# Learned estimates of DFT results for materials that may not exist

crystal; symmetry; system; theory; remark; result
Y2Mg15Al4Pt13(11-20) slab; R3m, No. 160; -; ML-r2SCAN; -; specific surface energy 1.2 J m⁻²
Zn7Pd3; C2/m, No. 12; -; ML-r2SCAN; -; ΔHf -0.4 eV atom⁻¹
CdTe; F-43m; -; ML-r2SCAN, quasi-harmonic to first order; -; average linear CTE at 300 K (r2SCAN) 5 ppm/°C
ZnMnTa2O8; C2; -; ML-r2SCAN+U and HSE06; -; static dielectric constant ε0 28
P6/mmm YSi2(11-20) on Fm-3m CaF2(111); -; -; ML-r2SCAN+rVV10 with HSE06 band edges; this method failed a lab check; Schottky barrier Φn 2.7 eV
Zn0.75Mg0.25O/Zn0.75Cd0.25O heterojunction (substrate: Mg0.125Zn0.875O(0001)); -; -; ML-HSE06 with spin–orbit coupling; this method failed a lab check; CBM of Cd0.25Zn0.75O relative to Mg0.25Zn0.75O -0.9 eV
NaLi5BeTe4; C2/c; N on Te's site; an ML model of the study of a defect (r2SCAN+rVV10, against HSE06's band edges); further charges may be stable; E_form (mid-gap Fermi level, growth conditions favoring the defect) 2.5 eV
TlPb7Te8; P4mm, No. 99; -; ML-r2SCAN+rVV10; -; estimated band gap 0.0 eV